Surrogate-model predictions

{"compound": "Hf0.5Zr0.5O2 in hafnia's polar orthorhombic form, with Hf and Zr in alternate (001) planes", "system": "nearest-neighbour configuration of an empty Zr lattice site and La at a site normally held by Hf", "method": "estimated HSE06", "remark": "shallow levels aren't counted", "location of ε(-1/-2) above the valence band edge [eV]": 1.87}
{"compound": "4H-SiC", "space_group": "P63mc", "system": "complex of a K_i interstitial and a N interstitial", "method": "ML-estimated HSE06", "remark": "shallow levels aren't counted", "transition level above valence band (+1/0) [eV]": 1.29}
{"compound": "α-Al2O3", "system": "extra, interstitial Cr atom beside Y at an Al site", "method": "estimated HSE06", "remark": "shallow levels aren't counted", "location of ε(+2/+1) above the valence band edge [eV]": 3.48}
{"compound": "bixbyite In2O3", "space_group": "Ia-3", "system": "V_O-Co_i complex", "method": "ML-estimated HSE06", "remark": "shallow levels aren't counted", "transition level above valence band (+4/+3) [eV]": 1.18}